Estimated by a model fitted to DFT

1. HfGeO₄(001) on a ZnP₂(001) substrate: ML-estimated r²SCAN+rVV10 interfacial work of separation 1.1 J/m²
2. Pm-3m TbMg(110) on P63/mmc Lu(10-10): ML-estimated r²SCAN+rVV10 interfacial work of separation 2.1 J/m²
3. TaN(101̄0) [P6̄m2] on a Co₂MnGa(110) substrate: ML-estimated r²SCAN+rVV10 interfacial work of separation 2.6 J/m²
4. VB₂(101̄1) on a MnTe(101̄2) substrate: ML-estimated r²SCAN+rVV10 (remark: this method failed a lab check: work of separation) interfacial work of separation 1.2 J/m²